Machine-learning estimates, not calculations

At the surrogate HSE06 level, the C(Sn)–P(Sn) complex in rutile SnO₂ [P4₂/mnm] shows a binding energy (positive if they attract) (Fermi level at the conduction band's bottom) of 0.82 eV.